Within ML-r²SCAN, orthorhombic HoMoSi (Pnma, orthorhombic) (remark: probably metallic, and in good metals electrons carry most of the heat) is found to have a theoretical minimum κ$_L$ of 0.90 W/(m·K).